Machine-learning estimates, not calculations

According to ML-predicted HSE06, interstitial Cu beside a P_Si substitution in α-quartz SiO2 has an energy gain upon P_Si(+1) + Cu_i(+2) → P_Si–Cu_i(+3) of -2.03 eV.

According to ML-estimated HSE06, the nearest-neighbour configuration of B substituting for Ge and the Be-on-Ge substitution in zinc-blende SiGe (an ordered alloy) has a charge-neutral pair binding energy of -0.7 eV.

According to surrogate HSE06, a cobalt interstitial paired with a Li_i interstitial in Si-I has a binding energy (attraction positive) for Co_i(0) + Li_i(+1) + e⁻ → Co_i–Li_i(0) of 0.27 eV.

At the estimated HSE06 level, the nearest-neighbour configuration of one Ta atom in place of a host Al atom and one K atom in an interstitial position in α-Al2O3 shows a binding energy in the neutral charge state of 1.83 eV.